Q: What does ML-r2SCAN+rVV10 give for PbI₂ monolayer on a Nb (100) electrode?
A: The unrelaxed work of separation is 2.57 J/m².

Q: What does ML-r2SCAN+rVV10 give for monolayer MoSi2N4 on Td-WTe2?
A: The unrelaxed work of separation is 0.26 J/m².

Task: estimate the ML-r2SCAN+rVV10 result for GaSe monolayer on an AuIn₂ (111) electrode.
Answer: unrelaxed work of separation 0.30 J/m²

Task: estimate the ML-r2SCAN+rVV10 result for WSi₂N₄ monolayer on a TiSe₂ electrode.
Answer: unrelaxed work of separation 0.29 J/m²

Task: estimate the ML-r2SCAN+rVV10 result for HfS₂ monolayer on a Tl (10-10) electrode.
Answer: unrelaxed work of separation 0.50 J/m²

Task: estimate the ML-r2SCAN+rVV10 result for monolayer SnS on Pd(100).
Answer: unrelaxed work of separation 2.48 J/m²

Task: estimate the ML-r2SCAN+rVV10 result for MoSe₂ monolayer on a Hf (0001) electrode.
Answer: unrelaxed work of separation 2.11 J/m²

Task: estimate the ML-r2SCAN+rVV10 result for ZrSe₂ monolayer on a ZrC (100) electrode.
Answer: unrelaxed work of separation 0.80 J/m²

Q: What does ML-r2SCAN+rVV10 give for SnSe₂ monolayer on a HfN (100) electrode?
A: The unrelaxed work of separation is 2.98 J/m².

Task: estimate the ML-r2SCAN+rVV10 result for monolayer ZrS3 on HfN(100).
Answer: unrelaxed work of separation 3.63 J/m²

Task: estimate the ML-r2SCAN+rVV10 result for antimonene monolayer on a Cu (100) electrode.
Answer: unrelaxed work of separation 1.25 J/m²

Task: estimate the ML-r2SCAN+rVV10 result for InSe monolayer on a ZrC (100) electrode.
Answer: unrelaxed work of separation 0.48 J/m²

Task: estimate the ML-r2SCAN+rVV10 result for InSe monolayer on a Rh (111) electrode.
Answer: unrelaxed work of separation 1.19 J/m²

Q: What does ML-r2SCAN+rVV10 give for ZrS₃ monolayer on a Ti₂CCl₂ electrode?
A: The unrelaxed work of separation is 0.28 J/m².

Task: estimate the ML-r2SCAN+rVV10 result for monolayer SnS on 1T-TaS2.
Answer: unrelaxed work of separation 0.38 J/m²

Q: What does ML-r2SCAN+rVV10 give for PdSe₂ monolayer on a Cu (110) electrode?
A: The unrelaxed work of separation is 1.90 J/m².